Within ML-r2SCAN meta-GGA, the neutral platinum vacancy ($\mathrm{V_{Pt}}$) in PtPd$_3$In$_3$Gd$_5$La$_3$ (P4mm) (Pt-rich growth conditions) is found to have an E$_{form}$ of 2.96 eV.
a-Ge–Sb–Se (28 at.% Ge, 6 at.% Sb and 66 at.% Se) was studied in ML-r²SCAN with HSE06's shift (remark: a learned potential made the glass; this method failed a lab check), where its estimated E$_g$ (Tauc) equals 1.62 eV.
Within ML-r2SCAN meta-GGA, La$_2$AsIn$_3$Al$_4$ (P$\bar{4}$m2) is found to have a plasma frequency of 3.86 eV.
Within ML-r²SCAN with HSE06's shift, a-Al13.7Nb8.8Hf6.3Y6.3O64.8 (remark: a learned potential made the glass; this method failed a lab check) is found to have an estimated E$_g$ (Tauc) of 4.50 eV.